# Predictions of a model fitted to DFT for known or invented materials

[ML-r²SCAN+rVV10] CdSr2TeO6 (P21/c, No. 14): modulus of elasticity in shear = 54 GPa